Estimates for ideal, clean interfaces

Formula; Method; Remark; Work of separation [J/m^2]
cubic TbHg (111)/orthorhombic OsAs2 (101); ML-estimated r²SCAN+rVV10; this method failed a lab check: work of separation; 2.85
β-BiF3 (010)/hexagonal BN (0001); ML-estimated r²SCAN+rVV10; -; 0.28
tetragonal TiSb2 (112)/cubic LaPt2 (111); ML-estimated r²SCAN+rVV10; -; 2.71
tetragonal NbRu (101)/tetragonal GeO2 (101); ML-estimated r²SCAN+rVV10; this method failed a lab check: work of separation; 3.65
L12 TmIn3 (111)/orthorhombic TiSi (001); ML-estimated r²SCAN+rVV10; -; 2.04
hexagonal Ru7B3 (0001)/cubic Fe (110); ML-estimated r²SCAN+rVV10; -; 4.99
Mn5Si3-type Y5Si3 (10-10)/wolframite-type ZnWO4 (010); ML-estimated r²SCAN+rVV10; this method failed a lab check: work of separation; 2.18
cubic Cu3Au (110)/tetragonal SnO2 (100); ML-estimated r²SCAN+rVV10; this method failed a lab check: work of separation; 1.34
tetragonal TaRu (110)/hexagonal Ti2AlC (0001); ML-estimated r²SCAN+rVV10; -; 5.12
P-3m1 Co2AlSi2(11-20) on P6/mmm LaZn5(11-21); ML-estimated r²SCAN+rVV10; -; 2.56
hexagonal MoP (0001)/cubic Laves phase MgCu2 (110); ML-estimated r²SCAN+rVV10; -; 3.68
Rh (111) on top of ZrO2 (111) (baddeleyite type); ML-estimated r²SCAN+rVV10; this method failed a lab check: a work of adhesion's change between two substrates; 1.43
A15 Cr3Si (110)/orthorhombic HfSi (110); ML-estimated r²SCAN+rVV10; -; 4.25
orthorhombic Sr3P4 (100)/orthorhombic LaYO3 (100); ML-estimated r²SCAN+rVV10; -; 1.33
monoclinic Ir4Si5 (100)/cubic LiZn (110); ML-estimated r²SCAN+rVV10; -; 2.47
Pnma CaZrO3(100) on Fm-3m MgSe(100); ML-estimated r²SCAN+rVV10; -; 0.81